Properties predicted by machine learning for real and hypothetical materials

crystal & theory & static ε$_{r}$ \\
\hline
langasite-type Ba$_{3}$Ga$_{3}$TaSi$_{2}$O$_{14}$ & ML-r²SCAN & 11.8 \\